Surrogate-model predictions

With estimated DFT-HSE06, we obtain for Na on Hf's site next to Ta on Hf's site in monoclinic HfO2 in P21/c an E_bind for EF at midgap (positive if bound) of 0.92 eV. With surrogate DFT-r2SCAN, we obtain for Asᵢ diffusion in bixbyite scandium oxide (charge state -1) a migration barrier of 1.14 eV. With ML-estimated DFT-HSE06, we obtain for the La–Li complex (La_Zr–Liᵢ) in m-zirconia an E_bind for La_Zr⁺ + Liᵢ⁺ ⇌ (La_Zr-Liᵢ)²⁺ (positive if bound) of 0.12 eV. Calculations on the Ag–C complex (Ag_In–C_In) in indium phosphide (InP) with ML-estimated DFT-HSE06 yield an E_bind for EF at the CBM (positive if bound) of 0.78 eV. With estimated DFT-HSE06, we obtain for P on C's site next to Te on C's site in C in Fd-3m an E_bind for EF at midgap (positive if bound) of -1.54 eV. Calculations on the Fe–Cr complex (Fe_Mg–Crᵢ) in magnesium oxide (MgO) with estimated DFT-HSE06 (remark: shallow levels aren't counted) yield a trap level Et − Ev (2+/+) of 3.04 eV. With ML-DFT-HSE06, we obtain for interstitial Cl next to interstitial Mn in diamond-cubic Ge in Fd-3m (remark: shallow levels aren't counted) a trap level Et − Ev (2+/+) of 0.31 eV. With ML-estimated DFT-HSE06, we obtain for the Cl–Ga complex (Cl_O–Ga_O) in cubic yttrium oxide in Ia3̄ an E_bind for Cl_O⁻ + Ga_O⁻ ⇌ (Cl_O-Ga_O)²⁻ (positive if bound) of 0.68 eV. Calculations on Fe migration by the interstitial mechanism in Y3Al5O12 in Ia-3d (garnet, charge +2) with ML-estimated DFT-r2SCAN yield a migration barrier of 0.76 eV. With estimated DFT-HSE06, we obtain for the La–F complex (La_Ga–Fᵢ) in gallium nitride (GaN) (remark: shallow levels aren't counted) a trap level Et − Ev (0/-) of 0.8 eV. Calculations on Mn on In's site next to a vacancy of Ga in InGaZnO4 in P2/m (an ordered alloy) with surrogate DFT-HSE06 yield an E_bind for neutral pair from neutral constituents (positive if bound) of 0.19 eV. Calculations on the Mg–Pd complex (Mg_Si–Pd_C) in 4H-silicon carbide with ML-estimated DFT-HSE06 (remark: shallow levels aren't counted) yield a trap level Et − Ev (2+/+) of 0.55 eV. With ML-estimated DFT-HSE06, we obtain for the Sn–vacancy complex (Sn_Al–Vac_Al) in aluminum nitride (AlN) (remark: shallow levels aren't counted) a trap level Et − Ev (-/2-) of 2.4 eV. Calculations on Sᵢ diffusion in aluminum arsenide (AlAs) (charge state +2) with ML-predicted DFT-r2SCAN yield a migration barrier of 1.3 eV. Calculations on Al on Si's site next to O on N's site in beta-Si3N4 in P63/m with ML-estimated DFT-HSE06 yield an E_bind for Al_Si⁻ + O_N⁻ ⇌ (Al_Si-O_N)²⁻ (positive if bound) of -0.38 eV. With ML-estimated DFT-HSE06, we obtain for the Be–Li complex (Be_B–Liᵢ) in h-boron nitride an E_bind for neutral pair from neutral constituents (positive if bound) of 6.03 eV. With estimated DFT-HSE06, we obtain for In on Ge's site next to Pd on Ge's site in zinc-blende SiGe in F-43m (an ordered alloy) an E_bind for neutral pair from neutral constituents (positive if bound) of 0.54 eV. Calculations on the P–Y complex (P_S–Y_Mo) in 2H-molybdenum disulfide in P6₃/mmc with ML-estimated DFT-HSE06 yield an E_bind for neutral pair from neutral constituents (positive if bound) of 0.44 eV. Calculations on the Ti–Se complex (Ti_W–Seᵢ) in 2H-tungsten diselenide with ML-estimated DFT-HSE06 (remark: shallow levels aren't counted) yield a trap level Et − Ev (0/-) of 0.29 eV. With ML-estimated DFT-HSE06, we obtain for the C–Ti complex (C_As–Ti_Ga) in gallium arsenide (GaAs) an E_bind for C_As⁻ + Ti_Ga⁺ ⇌ (C_As-Ti_Ga)⁰ (positive if bound) of 0.37 eV. Calculations on the Zr–Be complex (Zr_Zn–Beᵢ) in zinc-blende ZnS in F4̄3m with ML-predicted DFT-HSE06 yield an E_bind for neutral pair from neutral constituents (positive if bound) of 0.63 eV. With ML-predicted DFT-HSE06, we obtain for the Cu–Ge complex (Cu_Sn–Ge_Sn) in α-tin monoxide (remark: shallow levels aren't counted) a trap level Et − Ev (+/0) of 0.1 eV. Calculations on the F–Co complex (F_O–Coᵢ) in tetragonal hafnium silicate (HfSiO₄) in I4₁/amd with estimated DFT-HSE06 yield an E_bind for neutral pair from neutral constituents (positive if bound) of 2.29 eV. With ML-estimated DFT-HSE06, we obtain for the Ga–vacancy complex (Ga_B–Vac_As) in c-boron arsenide an E_bind for Ga_B⁰ + Vac_As⁺ ⇌ (Ga_B-Vac_As)⁺ (positive if bound) of 1.4 eV.